Surrogate-model predictions

Crystal  Method  Remark  Work of separation [J/m²]
cubic YSe (100)/rock-salt NdSb (100) interface  estimated r²SCAN+rVV10  -  0.7
Na (110) bonded to NaTaO3 (001) (orthorhombic perovskite type)  estimated r²SCAN+rVV10  this method failed a lab check: a work of adhesion's change between two substrates  0.78
orthorhombic Ca2Sn (001)/hexagonal MnTe (10-12) interface  estimated r²SCAN+rVV10  -  1.16
P21/c Co2Al9(101) on Fm-3m Pb(111)  estimated r²SCAN+rVV10  -  1.74
rhombohedral RbDyS2 (10-11)/tetragonal MgSiAs2 (110) interface  estimated r²SCAN+rVV10  -  0.61
Cmcm CaTi2O4(010) on Pbcn Mo2C(010)  estimated r²SCAN+rVV10  -  2.85
cubic Laves phase PrPt2 (100)/orthorhombic IrGe (011) interface  estimated r²SCAN+rVV10  -  3.17
tetragonal InGaSb2 (100) [zincblende (110)]/cubic Ag2O (100) interface  estimated r²SCAN+rVV10  -  1.53
L12 NbRh3 (100)/rock-salt GdSb (100) interface  estimated r²SCAN+rVV10  -  3.21
I4/m Zr5Te4(100) on Fm-3m Ca(110)  estimated r²SCAN+rVV10  -  1.12
Fm-3m DyH2(111) on Fd-3m SrPd2(111)  estimated r²SCAN+rVV10  -  1.6
cubic TiW (111) [bcc (111)]/antifluorite K2S (111) interface  estimated r²SCAN+rVV10  this method failed a lab check: work of separation  0.8
α-V3S (100)/MoSi2-type TaNi2 (001) interface  estimated r²SCAN+rVV10  -  4.15
monoclinic Nb6C5 (11-1)/monoclinic CuAl (001) interface  estimated r²SCAN+rVV10  -  3.32
Im-3m W(100) on I41/amd YSi2(101)  estimated r²SCAN+rVV10  -  4.51
δ-Ni2Si (101)/rhombohedral KLaS2 (0001) interface  estimated r²SCAN+rVV10  this method failed a lab check: work of separation  0.46